Surrogate-model predictions

## Ge (100) grown on AlAs (100)
ML-predicted r2SCAN+rVV10 results
work of separation per unit area: 1.57 J/m2

## TiN (100) grown on Cu3VS4 (100)
ML-predicted r2SCAN+rVV10 results
remark: this method failed a lab check: work of separation
work of separation per unit area: 1.04 J/m2

## Ru5Si3 (110) grown on AgLaOS (001)
ML-predicted r2SCAN+rVV10 results
remark: this method failed a lab check: work of separation
work of separation per unit area: 2.14 J/m2

## HfTe3 (001) grown on hexagonal NbN (10-12)
ML-predicted r2SCAN+rVV10 results
work of separation per unit area: 1.92 J/m2